* ullmannite-type SbNiSe: ML-PBEsol+SOC room-temperature resistivity 32.3 uOhm cm